Estimated by a model fitted to DFT

compound; space group; case; theory; binding energy (positive if they attract) (v_O(0) + Hf_i(-2) → v_O–Hf_i(-2)) [eV]
HfO2; Pca21; vacancy of O next to interstitial Hf; surrogate hybrid DFT (HSE06); 1.98